Rough figures, taken from calculations and perturbed at random.

The approximate DFT (r2SCAN) result for the impurity segregation energy (interface minus bulk In0.5Ga0.5As) of C substituting for As at the In0.5Al0.5As/In0.5Ga0.5As(001) heterointerface (0.72 × 10¹⁴ atoms per square centimeter) is about -0.21 eV.
Our approximate hybrid DFT (HSE06) estimate of the impurity segregation energy (interface minus bulk GaAs) for substitutional Si on the Ga or In site at the In0.5Ga0.5P/GaAs(001) heterointerface (1.56 × 10¹⁴ atoms per square centimeter) is about -0.13 eV.
With exchange and correlation described by approximate DFT (r2SCAN), the impurity segregation energy (interface minus bulk In0.5Al0.5P) for interstitial Cu at the In0.5Al0.5P/In0.5Ga0.5P(001) interface (1.55 × 10¹⁴ atoms per square centimeter) is about 0.1 eV.
Modelling Na as an interstitial at the interface of Si on Si0.75Ge0.25(001) (1.66×10¹⁴ per cm²) (remark: the alloy is an ordered stand-in) with approximate DFT (r2SCAN), one finds that the impurity segregation energy (interface minus bulk Si0.75Ge0.25) is about -0.01 eV.
The approximate DFT (r2SCAN) value of the E(impurity at interface) − E(impurity in bulk Si) for B in place of Ge or Si at the interface of Si0.5Ge0.5 on Si(111) (1.95×10¹⁴ per cm²) (remark: the alloy is an ordered stand-in) is -0.3 eV.
Modelling Si0.5Ge0.5 on (111) Si with In substitution for either Ge or Si at the interface (0.65 × 10¹⁴ atoms per square centimeter) (remark: the alloy is an ordered stand-in) with approximate DFT (r2SCAN), one finds that the E(impurity at interface) − E(impurity in bulk Si) is about -0.21 eV.
We consider Sb in place of Ge at the interface of GaAs on Ge(001) (1.55×10¹⁴ per cm²), for which the approximate hybrid DFT (HSE06) E(impurity at interface) − E(impurity in bulk Ge) is 0.0 eV.
The approximate hybrid DFT (HSE06) value of the impurity segregation energy (interface minus bulk Si0.5Ge0.5) for S in place of Ge or Si at the interface of Si0.5Ge0.5 on Si(001) (1.69×10¹⁴ per cm²) (remark: the alloy is an ordered stand-in) is 0.04 eV.
For the E(impurity at interface) − E(impurity in bulk Si) for C in place of Ge or Si at the interface of Ge on Si(111) (1.95×10¹⁴ per cm²), the approximate DFT (r2SCAN) value is about -0.1 eV.
If you need the impurity segregation energy (interface minus bulk In0.5Ga0.5As) for substitutional Sb on the As or P site at the In0.5Ga0.5As/InP(001) heterointerface (0.72 × 10¹⁴ atoms per square centimeter), approximate DFT (r2SCAN) gives 0.0 eV.
The approximate hybrid DFT (HSE06) prediction for the impurity segregation energy (interface minus bulk Si0.5Ge0.5) of In_Ge or In_Si at the Si0.5Ge0.5/Ge(001) heterointerface (1.55 × 10¹⁴ atoms per square centimeter) (remark: the alloy is an ordered stand-in) is -0.18 eV.
[approximate hybrid DFT (HSE06)] The impurity segregation energy (interface minus bulk GaAs) for interstitial Na at the GaAs/Ge(110) interface (1.46 × 10¹⁴ atoms per square centimeter) is about -0.18 eV.
Result for O as an interstitial at the interface of GaP on Si(001) (1.69×10¹⁴ per cm²), approximate hybrid DFT (HSE06) level, impurity segregation energy (interface minus bulk GaP): about -1.61 eV.
